These calculated values have been blurred a little, so none is exact.

The approximate HSE06 hybrid DFT data give the complex binding energy (neutral defects, > 0 is attractive) for a gallium–vacancy defect pair (GaZr–VO) in monoclinic zirconia (P21/c) as 3.4 eV.
For a Si2N2O(110) [Cmc21]/ZnS(110) [F-43m] junction, approximate r2SCAN+rVV10 with HSE06 band edges gives the electron barrier from ZnS into Si2N2O as about 2.13 eV.
The value we adopt for the approximate HSE06 hybrid DFT metastable E(+3/+2) - E_VBM of Zr on Ga's site next to a vacancy of O in beta-Ga2O3 (C2/m) (remark: Zr_Ga–v_O(+3) has rearranged away from the named sites) is about 3.13 eV.
For a system consisting of a hydrogen–oxygen defect pair (H_{i}–O_{i}) in germanium (Ge), the approximate HSE06 hybrid DFT complex binding energy (EF = Ev + Eg/2, > 0 is attractive) is 1.08 eV.
Result for a lanthanum–vacancy defect pair (LaZr–VO) in monoclinic zirconia, approximate HSE06 hybrid DFT level, complex binding energy (neutral defects, > 0 is attractive): about 3.8 eV.
For an AgInO2(01-12) [R-3m]/RbCl(100) [Fm-3m] junction, the electron barrier from RbCl into AgInO2 at the approximate r2SCAN+rVV10 with HSE06 band edges level of theory is about -2.9 eV.
